Rough figures, taken from calculations and perturbed at random.

For the transition level above valence band (-1/-2) for substitutional aluminum on the boron site next to a vacancy on the boron sublattice in h-BN (P6₃/mmc, #194) (remark: Al_B–v_B(-2) has rearranged away from the named sites), the approximate r²SCAN value is 2.54 eV.
Using approximate r²SCAN+rVV10 with HSE06 band edges, we find that the electron barrier for P63/mmc MnSb(10-11) on Pnma BaH2(001) (remark: this method failed a lab check: a barrier's change between two metals on one substrate) is 1.0 eV.
Turning to substitutional molybdenum on the indium site next to substitutional zirconium on the indium site in cubic In₂O₃, the approximate HSE06 transition level above valence band (+4/+3) amounts to 1.3 eV.
For B in place of Ge or Si at the interface of Si0.5Ge0.5 on Si(110) (1.19×10¹⁴ per cm²) (remark: the alloy is an ordered stand-in), approximate r²SCAN gives the energy relative to the main interface site (in place of Si, in the fifth atomic layer of Si) as about 0.16 eV.
Q: What is the approximate r²SCAN solute-vacancy binding energy (positive if they attract) for Zr migration by the vacancy mechanism in Al (Fm-3m, fcc, on Al's site, paired with a vacancy of Al)? A: 0.17 eV.
For substitutional carbon on the oxygen site next to hydrogen in an interstitial position in monoclinic HfO₂ (P2₁/c, #14) (remark: C_O–H_i(+5) may not be converged), approximate r²SCAN gives the metastable transition level above valence band (+6/+5) as -0.20 eV.
With exchange and correlation described by approximate PBE0, the transition level above valence band (0/-2) for substitutional germanium on the silicon site next to oxygen in an interstitial position in β-Si₃N₄ (P6₃/m, #176) (remark: the host may rearrange around Ge_Si–O_i(-2)) is 2.68 eV.
In this work, the upper bound on the migration barrier (in all three dimensions) for Ptᵢ migration in wurtzite ZnO (P6₃mc, #186, neutral charge state) at the approximate r²SCAN level is about 1.4 eV.
For the lowest energy found relative to the nearest pair (charge -2, 4.52 Å apart) for a substitutional aluminum impurity next to a substitutional boron impurity in c-Si, the approximate r²SCAN value is about 0.06 eV.
What does approximate HSE06 give for the migration barrier (within the (0 0 1) plane) of Mn migration by the interstitial mechanism in SiC (P63mc, 4H, charge +1) (remark: The lowest form's or the saddle's largest moves, in the smaller cell and then in HSE06, add up to over 0.8 Å, so HSE06's value is less sure; At the highest saddle the closed shell isn't the lowest electronic state; If the spin changes on the way, to 2 unpaired electrons, the barrier in r2SCAN in the smaller cell could be as low as 3.01 eV; If the spin changes on the way, to 4 unpaired electrons, the barrier in r2SCAN could be as low as 2.41 eV; If the spin changes on the way, to 4 unpaired electrons, the barrier in HSE06 could be as low as 2.28 eV)? about 3.65 eV.
Modelling monolayer HfSSe stacked on monolayer MoSe₂ with approximate r²SCAN+rVV10 with HSE06 band edges, one finds that the electron barrier from the lower sheet into the upper is about -0.7 eV.
In the approximate r²SCAN+rVV10 with HSE06 band edges description of monolayer Bi₂Te₂Se stacked on monolayer SnS (remark: this method failed a lab check: barrier for holes), the hole barrier from the lower sheet into the upper is 0.1 eV.
System: substitutional magnesium on the silicon site next to hydrogen in an interstitial position in α-quartz SiO₂ (P3₂21, #154); functional: approximate HSE06; transition level below conduction band (0/-1): about 5.9 eV.
